ML-r2SCAN with HSE06's shift predicts that amorphous Bi81La19 oxide (remark: a learned potential made the glass; this method failed a lab check) has a refractive index at 633 nm of 2.296. ML-r2SCAN with HSE06's shift predicts that glassy GeLuOxNy (Ge:Lu = 70:30, O:N = 50:50) (remark: a learned potential made the glass; this method failed a lab check) has a refractive index at 633 nm of 2.124. ML-r2SCAN with HSE06's shift gives glassy Ta0.71Ge0.21Ba0.08O2.275 (remark: a learned potential made the glass; this method failed a lab check) a refractive index at 633 nm of 1.990. ML-r2SCAN with HSE06's shift predicts that glassy Zr0.55La0.23Hf0.22O1.885 (remark: a learned potential made the glass; this method failed a lab check) has a refractive index at 633 nm of 2.130. ML-r2SCAN with HSE06's shift gives Hf27Zr3.8Zn3.8O65.4 glass (remark: a learned potential made the glass; this method failed a lab check) a refractive index at 633 nm of 2.099. ML-r2SCAN with HSE06's shift gives glassy Al0.88Y0.07Mg0.05O1.475 (remark: a learned potential made the glass; this method failed a lab check) a refractive index at 633 nm of 1.695. ML-r2SCAN with HSE06's shift predicts that glassy SiBBaOxNy (Si:B:Ba = 61:24:15, O:N = 45:55) (remark: a learned potential made the glass; this method failed a lab check) has a refractive index at 633 nm of 1.779. ML-r2SCAN with HSE06's shift predicts that glassy Sn0.53Zn0.25Al0.22O1.64 (remark: a learned potential made the glass; this method failed a lab check) has a refractive index at 633 nm of 1.982. ML-r2SCAN with HSE06's shift gives glassy Si0.52La0.3Ti0.18O1.85 (remark: a learned potential made the glass; this method failed a lab check) a refractive index at 633 nm of 1.819. ML-r2SCAN with HSE06's shift gives glassy Hf0.41Sr0.31In0.19Zr0.09O1.595 (remark: a learned potential made the glass; this method failed a lab check) a refractive index at 633 nm of 1.964. ML-r2SCAN with HSE06's shift predicts that amorphous Hf73Zr27 oxynitride with 52% N (remark: a learned potential made the glass; this method failed a lab check) has a refractive index at 633 nm of 2.541. ML-r2SCAN with HSE06's shift predicts that glassy SiBOxNy (Si:B = 64:36, O:N = 21:79) (remark: a learned potential made the glass; this method failed a lab check) has a refractive index at 633 nm of 1.900. ML-r2SCAN with HSE06's shift gives amorphous Sb50In50 oxide (remark: a learned potential made the glass; this method failed a lab check) a refractive index at 633 nm of 2.083. ML-r2SCAN with HSE06's shift predicts that amorphous W71La25Y4 oxide (remark: a learned potential made the glass; this method failed a lab check) has a refractive index at 633 nm of 1.902. ML-r2SCAN with HSE06's shift gives amorphous Si80B20 oxynitride with 43% N (remark: a learned potential made the glass; this method failed a lab check) a refractive index at 633 nm of 1.694. ML-r2SCAN with HSE06's shift predicts that glassy Sr0.6Ti0.26Al0.14O1.33 (remark: a learned potential made the glass; this method failed a lab check) has a refractive index at 633 nm of 1.849.